formula	space group	theory	resistivity ρ at 300 K [μΩ-cm]
orthorhombic MgLaCu$_{4}$	Immm, #71	ML-r2SCAN	23.7